# Predictions of a model fitted to DFT for possibly hypothetical materials

With ML-r2SCAN+U, we obtain for Ti$_4$VO$_8$ in P1 an energy separation to the next valence band of the same spin of 0.067 eV.
With ML-r2SCAN+U, we obtain for Lu$_2$MnNbO$_6$ in P1 an energy separation to the next valence band of the same spin of 0.898 eV.
Calculations on CsCr$_2$OsO$_6$ in P6$_3$22 with ML-r2SCAN+U yield an energy separation to the next valence band of the same spin of 0.164 eV.
Calculations on CrZrTaO$_6$ in P4$_2$nm with ML-r2SCAN+U yield an energy separation to the next valence band of the same spin of 0.000 eV.
With ML-r2SCAN+U, we obtain for PuFeO$_4$ in P2/c an energy separation to the next valence band of the same spin of 0.064 eV.
With ML-r2SCAN, we obtain for K$_2$RbNpO$_5$ in Immm an energy separation to the next valence band of the same spin of 0.089 eV.
Calculations on CsFeTe$_2$ in Immm with ML-r2SCAN+rVV10 yield an energy separation to the next valence band of the same spin of 0.134 eV.
With ML-r2SCAN+U, we obtain for CoSnNb2O8 in C2/m an energy separation to the next valence band of the same spin of 0.139 eV.
With ML-r2SCAN+U, we obtain for BiMn$_3$(GaO$_3$)$_4$ in C2 an energy separation to the next valence band of the same spin of 0.066 eV.
Calculations on Ca$_4$MnTiO$_8$ in P$\bar{1}$ with ML-r2SCAN+U yield an energy separation to the next valence band of the same spin of 0.015 eV.
Calculations on MgMoF$_6$ in P$\bar{3}$1c with ML-r2SCAN+U yield an energy separation to the next valence band of the same spin of 0.000 eV.
Calculations on Sr$_3$MnNb$_2$O$_9$ in P$\bar{3}$m1 with ML-r2SCAN+U yield an energy separation to the next valence band of the same spin of 0.024 eV.
Calculations on LiVCoClO$_2$ in C2/m with ML-r2SCAN+U yield an energy separation to the next valence band of the same spin of 0.048 eV.
With ML-r2SCAN+U, we obtain for HgNiO2 in P63/mmc an energy separation to the next valence band of the same spin of 0.000 eV.
Calculations on Cs4UCl7 (cesium uranium chloride) in C2/m, monoclinic with ML-r2SCAN+U+rVV10 yield an energy separation to the next valence band of the same spin of 0.004 eV.
Calculations on MnAs2F8 in C2/m with ML-r2SCAN+rVV10 yield an energy separation to the next valence band of the same spin of 0.134 eV.
With ML-r2SCAN+U, we obtain for LiCr2(PO4)2 in P21 an energy separation to the next valence band of the same spin of 0.025 eV.
Calculations on Ca$_3$AcGdSi$_4$O$_{14}$ in P$\bar{1}$ with ML-r2SCAN yield an energy separation to the next valence band of the same spin of 0.012 eV.
With ML-r2SCAN+U, we obtain for Mg$_3$CoAl$_4$O$_{10}$ in Pca2$_1$ an energy separation to the next valence band of the same spin of 0.001 eV.
Calculations on Hf$_3$PuO$_8$ in R$\bar{3}$m with ML-r2SCAN yield an energy separation to the next valence band of the same spin of 0.195 eV.
Calculations on C16Na20Cu2MgN2O22 in P-1 with ML-r2SCAN+rVV10 yield an energy separation to the next valence band of the same spin of 0.012 eV.
Calculations on InPuBr$_4$ in P2/m with ML-r2SCAN+rVV10 yield an energy separation to the next valence band of the same spin of 0.212 eV.
With ML-r2SCAN+rVV10, we obtain for CsAlMnSe3 in Cmcm an energy separation to the next valence band of the same spin of 0.015 eV.
With ML-r2SCAN, we obtain for Ba$_2$Na$_7$Sr$_3$CuO$_{10}$ in P2$_1$/m an energy separation to the next valence band of the same spin of 0.010 eV.